Values estimated by a neural network for real and hypothetical materials (not calculations):

Calculations on CsMgAsO$_{4}$ in R$\bar{3}$ with ML-rev-vdW-DF2 yield a formation energy from the elements of -2.06 eV atom⁻¹. Calculations on U$_{4}$Ni$_{11}$Ga$_{20}$ in C2/m with ML-r2SCAN yield a formation energy from the elements of -0.43 eV atom⁻¹.